Predictions of a model fitted to DFT for possibly hypothetical materials (not calculations)

[ML-r2SCAN with hybrid band edges] amorphous Y₀.₆La₀.₄O₁.₅ on GaAs (remark: a learned potential made the glass; this method failed a lab check): electron barrier = 1.84 eV
[ML-r2SCAN with hybrid band edges] amorphous Ta₀.₇Sc₀.₃O₂.₂ on InGaAs₂ (remark: a learned potential made the glass; this method failed a lab check): electron barrier = 2.32 eV
[ML-r2SCAN with hybrid band edges] amorphous Ti₀.₂Si₀.₈O₂ on InP (remark: a learned potential made the glass; this method failed a lab check): electron barrier = 2.93 eV
[ML-r2SCAN with hybrid band edges] amorphous Hf₀.₁Si₀.₉O₂ on single-layer WSe₂ (remark: a learned potential made the glass; this method failed a lab check): electron barrier = 2.30 eV
[ML-r2SCAN with hybrid band edges] amorphous Nb0.9Hf0.1O2.45 on GaP (remark: a learned potential made the glass; this method failed a lab check): electron barrier = 0.13 eV
[ML-r2SCAN with hybrid band edges] amorphous Ti₀.₇P₀.₃O₂.₁₅ on single-layer WSe₂ (remark: a learned potential made the glass; this method failed a lab check): electron barrier = -0.20 eV
[ML-r2SCAN with hybrid band edges] amorphous Y₂Zn₂O₅ on GaN (remark: a learned potential made the glass; this method failed a lab check): electron barrier = 0.36 eV
[ML-r2SCAN with hybrid band edges] amorphous Hf₀.₈Sc₀.₂O₁.₉ on 3C-SiC (remark: a learned potential made the glass; this method failed a lab check): electron barrier = 2.48 eV
[ML-r2SCAN with hybrid band edges] amorphous Hf₀.₆Al₀.₄O₁.₈ on Ge (remark: a learned potential made the glass; this method failed a lab check): electron barrier = 2.87 eV
[ML-r2SCAN with hybrid band edges] amorphous Y₀.₅Ta₀.₅O₁.₂₂N₀.₅₂ on 4H-SiC (remark: a learned potential made the glass; this method failed a lab check): electron barrier = -0.26 eV
[ML-r2SCAN with hybrid band edges] amorphous Ba0.6Sc0.4O1.2 on 4H-SiC (remark: a learned potential made the glass; this method failed a lab check): electron barrier = 0.08 eV
[ML-r2SCAN with hybrid band edges] amorphous Si₀.₈Al₀.₂O₁.₆₃N₀.₁₈ on single-layer MoSe₂ (remark: a learned potential made the glass; this method failed a lab check): electron barrier = 2.39 eV
[ML-r2SCAN with hybrid band edges] amorphous As₀.₆Al₀.₄O₂.₁ on 4H-SiC (remark: a learned potential made the glass; this method failed a lab check): electron barrier = 0.72 eV
[ML-r2SCAN with hybrid band edges] amorphous SmTaO₄ on 4H-SiC (remark: a learned potential made the glass; this method failed a lab check; 4f levels left out): electron barrier = 0.28 eV
[ML-r2SCAN with hybrid band edges] amorphous GaScO₃ on Si (remark: a learned potential made the glass; this method failed a lab check): electron barrier = 0.72 eV
[ML-r2SCAN with hybrid band edges] amorphous Hf₀.₄Ge₀.₆O₂ on 4H-SiC (remark: a learned potential made the glass; this method failed a lab check): electron barrier = 0.46 eV